Surrogate-model predictions

| formula | functional | remark | interface separation energy [J/m2] |
|---|---|---|---|
| orthorhombic PtSi(100) on top of tetragonal CuAu(110) | ML-predicted r2SCAN+rVV10 | - | 2.7 |
| F-43m BeS(110) on Fm-3m Li2Se(110) | ML-predicted r2SCAN+rVV10 | - | 0.4 |
| cubic Cs₂SnCl₆(110) on top of tetragonal Cu₂ZnSiTe₄(110) | ML-predicted r2SCAN+rVV10 | - | 0.2 |
| P63/mcm Zr5Ge3(10-10) on P63/mcm Hf5Si3(10-10) | ML-predicted r2SCAN+rVV10 | - | 4.8 |
| hexagonal YCu₅(0001) on top of trigonal TiTe₂(0001) | ML-predicted r2SCAN+rVV10 | - | 1.5 |
| cubic ZrO₂(110) on top of α-CdP₂(100) | ML-predicted r2SCAN+rVV10 | - | 0.9 |
| MAX-phase V₂GaC(0001) on top of rhombohedral CsGeI₃(11-20) | ML-predicted r2SCAN+rVV10 | this method failed a lab check: work of separation | 2 |
| tetragonal Mo₅Si₃(101) on top of tetragonal FePt(101) | ML-predicted r2SCAN+rVV10 | - | 4.2 |
| cementite-type Cr₃C(011) on top of cubic LaAlO₃(110) | ML-predicted r2SCAN+rVV10 | this method failed a lab check: work of separation | 2.6 |
| P4/nmm HfSiS(001) on Pca21 HfO2(100) | ML-predicted r2SCAN+rVV10 | this method failed a lab check: work of separation | 1.8 |
| fcc Au(110) on top of trigonal GaPO₄(0001) | ML-predicted r2SCAN+rVV10 | this method failed a lab check: work of separation | 1.2 |
| tetragonal Ni₃P(110) on top of cubic BaF₂(110) | ML-predicted r2SCAN+rVV10 | this method failed a lab check: work of separation | 0.6 |